Calculated results with some random noise added

Compound & Symmetry & Case & Functional & Remark & Result \\
\hline
monoclinic HfO2 & P21/c & Al on Hf's site next to Al on Hf's site & approximate DFT-HSE06 & - & binding energy (positive if they attract) (between neutral defects) 1.43 eV \\
4H-silicon carbide & - & H interstitial (H(i)) & approximate DFT-HSE06 & - & transition level below conduction band (+1/-1) 1.7 eV \\
InGaZnO4 & P2/m & Si on Ga's site next to a vacancy of In, an ordered alloy & approximate DFT-HSE06 & Si_Ga–v_In(+1) can rearrange into a lower defect; the host may rearrange around Si_Ga–v_In(+1); Si_Ga–v_In can rearrange into a lower defect; the host may rearrange around v_In(0) & binding energy (positive if they attract) (Si_Ga(+1) + v_In(0) → Si_Ga–v_In(+1)) 0.09 eV \\